Predictions of a model fitted to DFT for real and hypothetical materials (not first-principles results).

ML-r²SCAN+rVV10 run on amorphous S₉₀Sn₆C₄ (remark: a learned potential made the glass) finished: ρ = 2.30 g/cc
ML-HSE06 hybrid DFT run on AlCuP₂S₆ [P2₁] finished: predicted VBM–CBM gap = 3.18 eV
ML-DFT (PBEsol) run on Au₂Co [P-3m1] finished: G-modulus = 39.9 GPa
ML-HSE06 hybrid DFT run on RuPb₂F₈ [C2/m] finished: predicted VBM–CBM gap = 2.63 eV